Surrogate-model predictions

ML-estimated HSE06 predicts that the -1 state of interstitial B in quartz-type GeO2 has a migration barrier of 2.23 eV.
ML-HSE06 predicts that P migration by the interstitial mechanism in HfO2 in P21/c (monoclinic, charge +1) has a kinetic barrier to long-range diffusion of 2.36 eV.